Calculated results with some random noise added

With approximate HSE, we obtain for Si(Al)-Ga(Al) in sapphire (Al₂O₃) a binding energy E_b (isolated defects minus complex) for (Ga(Al)-Si(Al))[+] from Ga(Al)[0] + Si(Al)[+] of -0.21 eV.
Calculations on N(O)-Ca(Ga) in beta-Ga₂O₃ (C2/m) with approximate HSE yield a binding energy E_b (isolated defects minus complex) for Fermi level at the host's own trapped hole's level of 0.8 eV.
Calculations on interstitial Mn (Mnᵢ) diffusion in diamond-cubic Si (Fd3̄m) (singly positive, unpaired electrons: 4) with approximate HSE yield a migration barrier for 3D diffusion of 1.16 eV.
With approximate HSE, we obtain for the Oᵢ defect in hexagonal La₂O₃ (P3̄m1) an E(0/2−) - E_VBM of 2.25 eV.
With approximate HSE, we obtain for interstitial Pd (Pdᵢ) diffusion in rock-salt MgO (Fm3̄m) (doubly positive) a migration barrier for 3D diffusion of 1.35 eV.
With approximate r²SCAN, we obtain for interstitial Be (Beᵢ) diffusion in monoclinic ZrO₂ (P2₁/c) (doubly positive) an energy barrier for migration along [0 0 1] of 0.48 eV.
With approximate HSE, we obtain for K migration by the interstitial mechanism in Si3N4 (P63/m) (β-phase, charge +1) an energy barrier for migration along [0 0 1] of 0.26 eV.
With approximate HSE, we obtain for Fᵢ-Mg(Si) in quartz (SiO₂) (P3₂21) (remark: Mg_Si–F_i(-1) can rearrange into a lower defect; Mg_Si–F_i can rearrange into a lower defect; the host may rearrange around Mg_Si(0); F_i can rearrange into a lower defect) a binding energy E_b (isolated defects minus complex) for (Mg(Si)-Fᵢ)[−] from Mg(Si)[0] + Fᵢ[−] of 1.93 eV.
With approximate HSE, we obtain for Sc(Ga)-Li(Ga) in α-GaN an E(0/−) - E_VBM of 0.81 eV.
Calculations on interstitial Ta (Taᵢ) diffusion in anatase TiO₂ (I4₁/amd) (net charge +5) with approximate HSE (remark: In r2SCAN a form with the displaced host atom further from the guest, or the host further rearranged, lies up to 0.3 eV below the lowest compact form) yield a migration barrier for 3D diffusion of 2.45 eV.
Calculations on interstitial In (Inᵢ) diffusion in zinc-blende GaSb (F4̄3m) (singly positive) with approximate HSE yield a migration barrier for 3D diffusion of 1.43 eV.
With approximate r²SCAN, we obtain for Sc migration by the vacancy mechanism in BN (F-43m) (zinc-blende, on B's site, paired with a vacancy of B, charge -3) a migration barrier for 3D diffusion of 4.67 eV.
Calculations on v(O)-Zn(Ga) in monoclinic InGaZnO₄ (P2/m) (chemically ordered alloy) with approximate HSE yield a binding energy E_b (isolated defects minus complex) for (Zn(Ga)-v(O))[−] from Zn(Ga)[−] + v(O)[0] of -0.03 eV.
Calculations on C on Si's site next to P on Si's site in 3C-SiC (F-43m) with approximate HSE yield a binding energy E_b (isolated defects minus complex) for p-type limit, E_F = E_v of -0.01 eV.
Calculations on interstitial F (Fᵢ) diffusion in α-quartz GeO₂ (P3₁21) (singly positive) with approximate HSE yield an energy barrier for migration along [0 0 1] of 1.66 eV.
Calculations on Zr(Al)-Sc(Al) in wurtzite AlN (P6₃mc) with approximate HSE yield a binding energy E_b (isolated defects minus complex) for neutral pair from neutral constituents of -0.41 eV.